Zr₂PtS in R3̄m, no. 166 | ML-r²SCAN | reflectance (dip in reflectance) 37 %
NbRuAgZn in I-4m2 | ML-r²SCAN | reflectance (dip in reflectance) 54 %
La₄CeZn₂Sn₆Ir₈ in P4̄m2, no. 115 | ML-r²SCAN | reflectance (dip in reflectance) 45 %
LaScPTe in R3m | ML-r2SCAN+rVV10 | reflectance (dip in reflectance) 29 %
PdAuGa in P6̄2m, no. 189 | ML-r²SCAN | reflectance (dip in reflectance) 54 %
Sr₅Ag₄Zn in P4/mmm, no. 123 | ML-r²SCAN | reflectance (dip in reflectance) 37 %
YZrRh₄Al₂ in P4/mmm, no. 123 | ML-r²SCAN | reflectance (dip in reflectance) 39 %
Sb₄PS₃ in Pm3̄m, no. 221 | ML-r²SCAN | reflectance (dip in reflectance) 61 %
Sr₃Si₄ in Immm, no. 71 | ML-r²SCAN | reflectance (dip in reflectance) 24 %
VWRu₂ in P4/mmm, no. 123 | ML-r²SCAN | reflectance (dip in reflectance) 60 %
NiC₂Ga₂ in Pm3̄m, no. 221 | ML-r²SCAN | reflectance (dip in reflectance) 33 %
ScFe₂Pd₆ in Fm3̄m, no. 225 | ML-r²SCAN | reflectance (dip in reflectance) 55 %
BNiPtAl in F-43m | ML-r²SCAN | reflectance (dip in reflectance) 38 %
Ce₅Cr₂S₁₂ in C2/m, no. 12 | ML-r²SCAN | reflectance (dip in reflectance) 26 %
Sc₅Al₉Pd₆Rh in R3̄m, no. 166 | ML-r²SCAN | reflectance (dip in reflectance) 39 %
Sc₂NbCrFe₁₄ in P4/mmm, no. 123 | ML-r²SCAN | reflectance (dip in reflectance) 53 %